compound & space group & system & method & migration barrier [eV] \\
\hline
barium gadolinium fluoride (BaGdF₅) & C2/c, No. 15 & migration of the Ba vacancy, ion charge: 1, path: the easiest & ML-HSE06 on a learned potential's paths & 1.86 \\
ZnCu & Fd-3m, No. 227 & migration of the Zn vacancy, path: the easiest & ML-r²SCAN on a learned potential's paths & 0.35 \\
face-centered cubic tantalum & - & migration of the Ta interstitial, path: the easiest & ML-r²SCAN on a learned potential's paths & 0.10 \\
lutetium niobate (LuNbO₄) & P2/c, No. 13 & migration of the Lu vacancy, ion charge: 3, path: the easiest & ML-HSE06 on a learned potential's paths & 2.58 \\
Y6PSe3S2 & C2/m & S migration by the vacancy mechanism, path: the easiest & ML-r²SCAN on a learned potential's paths & 2.66 \\
RhTaCr & Imma, No. 74 & migration of the Cr interstitial, path: the easiest & ML-r²SCAN on a learned potential's paths & 0.54 \\
germanium (Ge) & Fd-3m, No. 227 & migration of the Ge vacancy, path: the easiest & ML-r²SCAN on a learned potential's paths & 0.37 \\
La2CoRuO6 & P21/c & La migration by the vacancy mechanism, charge: 3, path: the easiest & ML-r²SCAN+U on a learned potential's paths & 2.39 \\
InYS₃ & R3c, No. 161 & migration of the S interstitial, path: the easiest & ML-r²SCAN on a learned potential's paths & 0.54 \\
SrScAlTiO₆ & Pc, No. 7 & migration of the Ti vacancy, ion charge: 2, path: the easiest & ML-r²SCAN on a learned potential's paths & 2.70 \\
Li₃Mg₁₈Co & Cmmm, No. 65 & migration of the Co vacancy, path: the easiest & ML-r²SCAN on a learned potential's paths & 1.43 \\
Hf8GeSi7 & P-1 & Si migration by the vacancy mechanism, path: the easiest & ML-r²SCAN on a learned potential's paths & 1.20 \\
MgCdTe2 & P-4m2 & Mg migration by the interstitial mechanism, charge: 2, path: the easiest & ML-HSE06 on a learned potential's paths & 0.64 \\
CdZnSb₂ & P2₁/c, No. 14 & migration of the Cd vacancy, ion charge: 2, path: the easiest & ML-r²SCAN on a learned potential's paths & 1.00 \\
MnBr2 & Pnma & Br migration by the vacancy mechanism, charge: -1, path: the easiest & ML-r²SCAN+rVV10 on a learned potential's paths & 0.59 \\
Cs2KI3 & P-3m1 & K migration by the vacancy mechanism, charge: 1, path: the easiest & ML-r²SCAN+rVV10 on a learned potential's paths & 0.70 \\